Estimates for ideal, clean interfaces

ML-predicted r2SCAN+rVV10 predicts that Be(0001) in contact with W5Si3-structured Mo5Si3(101) (remark: this method has passed no lab check, and failed one on pairs that react) has a work of separation of 3.44 J/m².
ML-predicted r2SCAN+rVV10 gives the P63/mmc Ti2AlN(0001)/Immm Li2PdO2(011) interface (remark: this method failed a lab check: work of separation) a work of separation of 5.13 J/m².
ML-predicted r2SCAN+rVV10 predicts that the Cmc21 Si2N2O(010)/Fm-3m SrCl2(111) interface has a work of separation of 0.78 J/m².
ML-predicted r2SCAN+rVV10 gives the Fm-3m Cs2SnCl6(100)/Fm-3m KCl(100) interface a work of separation of 0.16 J/m².
ML-predicted r2SCAN+rVV10 gives the Fm-3m LaS(100)/Immm V3B4(112) interface a work of separation of 2.02 J/m².
ML-predicted r2SCAN+rVV10 gives Cu(111) in contact with Sn-terminated orthorhombic perovskite-structured CaSnO3(010) (remark: this method failed a lab check: a work of adhesion's change between two substrates) a work of separation of 1.6 J/m².
ML-predicted r2SCAN+rVV10 predicts that the Fm-3m YB12(100)/Pm-3n Nb3Pt(100) interface has a work of separation of 5.76 J/m².
ML-predicted r2SCAN+rVV10 predicts that the Pm-3m ErMg(100)/Pnma YF3(010) interface (remark: this method failed a lab check: work of separation) has a work of separation of 0.97 J/m².
ML-predicted r2SCAN+rVV10 predicts that the Pm-3m HoRh(100)/Fm-3m Co(111) interface has a work of separation of 3.84 J/m².
ML-predicted r2SCAN+rVV10 gives the R-3m Cs2O(10-14)/Fm-3m MgO(100) interface a work of separation of 0.58 J/m².
ML-predicted r2SCAN+rVV10 gives the I41/amd YSi2(103)/I4/mmm TiH2(101) interface a work of separation of 1.63 J/m².
ML-predicted r2SCAN+rVV10 predicts that P6/mmm TiB2(10-12) on P-3m1 Mg3Sb2(10-11) (remark: this method failed a lab check: work of separation) has a work of separation of 1.85 J/m².
ML-predicted r2SCAN+rVV10 predicts that P6/mmm YB2(10-10) on Pbcn Mo2C(010) has a work of separation of 5.44 J/m².
ML-predicted r2SCAN+rVV10 predicts that the P-31m Ta2N(10-10)/R3m MoS2(0001) interface (remark: this method failed a lab check: work of separation) has a work of separation of 1.36 J/m².
ML-predicted r2SCAN+rVV10 gives P4/mbm Mo3B2(100) on I-4m2 KGa3(112) (remark: this method failed a lab check: work of separation) a work of separation of 2.72 J/m².
ML-predicted r2SCAN+rVV10 gives the P42/mnm MoO2(100)/P6/mmm YGa2(10-11) interface a work of separation of 1.69 J/m².
ML-predicted r2SCAN+rVV10 gives the F-43m ZnS(100)/I4/mcm Ba3SiO5(001) interface a work of separation of 1.2 J/m².
ML-predicted r2SCAN+rVV10 gives C2/m NbSb2(10-1) on I4/mcm Mo5Si3(110) a work of separation of 2.09 J/m².
ML-predicted r2SCAN+rVV10 gives the I4/m Ti5Se4(110)/Immm Nb3B4(001) interface a work of separation of 2.56 J/m².
ML-predicted r2SCAN+rVV10 gives the I-42d ZnGeP2(110)/Pnma GdAlO3(100) interface a work of separation of 1.47 J/m².
ML-predicted r2SCAN+rVV10 predicts that the I4/mmm KrF2(112)/R-3 NiTiO3(0001) interface has a work of separation of 1.22 J/m².
ML-predicted r2SCAN+rVV10 gives Ta(110) in contact with B-type pentoxide-structured Nb2O5(100) (remark: this method failed a lab check: a work of adhesion's change between two substrates) a work of separation of 3.29 J/m².
ML-predicted r2SCAN+rVV10 predicts that the P4/nmm LaOCl(001)/C2/m BiSe2(100) interface has a work of separation of 0.27 J/m².
ML-predicted r2SCAN+rVV10 predicts that the P6/mmm YCo5(0001)/Im-3m Mo(111) interface has a work of separation of 4.61 J/m².